# Values estimated by a neural network for known or invented materials

Calculations on a crystalline Zr3NiC4/HfO2 stack, with 7 interfacial O atoms per nm² with ML-r2SCAN (remark: a learned potential made the glass; this method failed a lab check) yield an effective work function of 3.93 eV.